| Formula | Space group | Theory | Smallest eigenvalue of the unscreened plasma frequency tensor [eV] |
|---|---|---|---|
| Zn3AlLa2Ge4 | P-4m2 | ML-DFT (r2SCAN) | 1.98 |
| MgPd4Sn | C2/m | ML-DFT (r2SCAN) | 5.66 |
| Al2Bi2Ba3 | Fd-3m | ML-r²SCAN+rVV10 | 1.22 |
| Sc2YN | P63/mmc | ML-DFT (r2SCAN) | 1.17 |
| Cu2NiBa2 | R-3m | ML-r²SCAN+rVV10 | 2.76 |
| Fe2ScBN | Cmcm | ML-DFT (r2SCAN) | 2.22 |
| La3Ir2PdZn3 | P-62m | ML-DFT (r2SCAN) | 3.02 |
| Ga3Y8Se4Te | R-3m | ML-DFT (r2SCAN) | 2.02 |